Estimated by a model fitted to DFT

| formula | space group | system | functional | remark | transition level for 0/-1 relative to the VBM [eV] |
|---|---|---|---|---|---|
| monoclinic ZrO2 | P21/c | interstitial chlorine beside substitutional gallium on the zirconium sublattice | ML-predicted HSE06 | shallow levels aren't counted | 2.63 |